Estimates, from a fitted model

# ML-estimated dielectric constant; ML-estimated band gap [electron-volts]; ML-estimated formation enthalpy [eV/atom]; ML-estimated incompressibility [GPa]
Sm6TaAgO12 = 22 3.8 -3.41 150
Be0.2Mg0.8O = 10 7.8 -3.11 170
MgDy3H10C5O13 = 7.2 4.6 -1.73 54
ZrBr₂.₈₅H₀.₀₂ = 8 0.9 -1.61 16
Sc1.8In0.2O3 = 16 5.7 -3.72 190
Ca₄YLa₃O₁₀ (Cm) = 23 5.4 -3.54 110
Y0.03La0.97BiSSeO = 67 0.48 -1.87 64
Sr3InTa3O12 = 30 4.3 -3.12 130
KNaMoO4 = 6.1 4.6 -2.20 35
MnPd(CoO₂)₄ = 12 1.0 -1.39 190
LaVS₄ = 14 1.6 -1.50 52
Ge₂Se₈Tb₃ = 15 1.5 -1.36 57
ZrTaAlO₆ = 24 4.8 -3.42 220
V₂Se₄O₁₃ = 16 2.6 -1.37 30
NiSi₂F₂O₂ (P2₁) = 6.6 3.7 -2.53 43
Y2CuS4 (I4/mmm) = 13 1.3 -1.79 78
Sr₂Pr₄Zr₄SnO₁₈ = 26 4.8 -3.54 150
NdTiNbO₆ = 35 3.5 -3.35 140
K2C6O9ClH7S = 5.1 4.5 -0.94 16
SrNb₂Fe₂Se₉ = 18 0.68 -0.87 39
Sr₅Al₆P₂Au₂O₂₂ = 7.8 3.5 -2.94 90
Nd2MoO6 = 16 3.4 -3.09 110
Pr₁.₁₇Y₀.₈₃O₃ (P-3m1) = 23 4.7 -3.85 140
Li3AsS0.2O3.8 = 6.5 5.7 -2.13 57
CaTi₄As₆O₂₄ = 15 3.2 -2.20 67
CaPb(VS₄)₂ = 14 1.5 -0.89 34
GdCs₂NbCo₂O₈ = 16 2.2 -2.37 77
LiTa₀.₅₅Sb₀.₄₅O₃ = 26 4.2 -2.48 130
Ba₂Ca₃Nb₄O₁₅ = 49 3.9 -3.21 110
Sr₂YbNb₀.₇Ta₀.₃Ce₀.₀₁₈O₆.₀₃₆ = 29 3.9 -3.47 140
Sr₆Nd₂Ti₄O₁₇ = 56 3.6 -3.48 140
Cs₃LiCl₄ = 7.3 7.9 -2.25 18